## Eu$_2$Ca$_2$Nb$_2$O (space group No. 139)
ML-r²SCAN+rVV10 results
v$_m$: 2.46 km/s

## W$_5$P$_6$ (space group No. 193)
ML-r2SCAN results
v$_m$: 3.89 km/s

## Y$_4$Ti$_2$N (space group No. 139)
ML-r2SCAN results
v$_m$: 3.23 km/s

## SrTi$_4$(AsO$_4$)$_6$ (space group No. 148)
ML-r2SCAN results
v$_m$: 3.74 km/s

## IrP2 (space group P43212)
ML-r2SCAN results
v$_m$: 4.14 km/s

## Zn2ScRuO6 (space group R3)
ML-r2SCAN results
v$_m$: 4.09 km/s

## CoNi$_2$ (space group No. 71)
ML-r2SCAN results
v$_m$: 3.72 km/s

## Ba$_3$NiIrO$_6$ (space group No. 15)
ML-r2SCAN results
v$_m$: 2.64 km/s

## GaNbO$_4$ (space group No. 15)
ML-r2SCAN results
v$_m$: 3.78 km/s

## Ag$_3$OF (space group No. 12)
ML-r2SCAN results
v$_m$: 1.43 km/s

## La$_3$InN (space group No. 194)
ML-r2SCAN results
v$_m$: 2.36 km/s

## LiZn$_2$Ge (space group No. 225)
ML-r2SCAN results
v$_m$: 1.78 km/s